Machine-learning estimates, not calculations

Pb₃O₄ (110) [Pbam]/Li₂S (110) [Fm3̄m] junction
functional: ML-predicted r2SCAN+rVV10
ideal work of separation: 0.53 J/m²

CuMnAs (001) [P4/nmm]/BaMoO₃ (100) [Pm3̄m] junction
functional: ML-predicted r2SCAN+rVV10
ideal work of separation: 1.9 J/m²